Values estimated by a neural network for materials that may not exist (not simulated directly).

SrZrBi₂O₆ (R3̄, no. 148) by ML-r2SCAN (remark: without LO-TO splitting) → highest zone-center phonon 650 cm-1
In0.375Ga0.625As0.125Sb0.875/In0.125Ga0.875Sb on GaSb(001) by ML-HSE06 + SOC (remark: this method failed a lab check) → electron barrier from the first layer into the second 0.2 eV